Surrogate-model predictions

Fm-3m Cu(111) on F-43m CdTe(110) by estimated r2SCAN+rVV10 (remark: this method failed a lab check: work of separation) → work of separation W_sep 1.14 J m-2
BiNbO4(110) with a MgV2O6(001) overlayer by estimated r2SCAN+rVV10 → work of separation W_sep 1.33 J m-2
TlBr(110) with a Ca3WO6(001) overlayer by estimated r2SCAN+rVV10 → work of separation W_sep 0.85 J m-2
LiC(011) with a MgAu(100) overlayer by estimated r2SCAN+rVV10 (remark: this method failed a lab check: work of separation) → work of separation W_sep 1.08 J m-2
I4/mmm WSi2(001) on P-3m1 Ag2F(10-10) by estimated r2SCAN+rVV10 → work of separation W_sep 2.36 J m-2
Pm-3m TmAu(111) on Fm-3m PaN(100) by estimated r2SCAN+rVV10 → work of separation W_sep 2.11 J m-2
I4/mmm WSi2(001) on P4/nmm PbClF(001) by estimated r2SCAN+rVV10 (remark: this method failed a lab check: work of separation) → work of separation W_sep 0.44 J m-2
RbYS2(0001) with a WSi2(110) overlayer by estimated r2SCAN+rVV10 (remark: this method failed a lab check: work of separation) → work of separation W_sep 0.34 J m-2
TaRu(101) with a HoTe(100) overlayer by estimated r2SCAN+rVV10 → work of separation W_sep 2.15 J m-2
V5Si3(101) with a Pt2Ge3(100) overlayer by estimated r2SCAN+rVV10 → work of separation W_sep 3.7 J m-2
CuTe(001) with a MoSi2(110) overlayer by estimated r2SCAN+rVV10 → work of separation W_sep 1.08 J m-2
CdF2(111) with a HfS2(0001) overlayer by estimated r2SCAN+rVV10 → work of separation W_sep 0.36 J m-2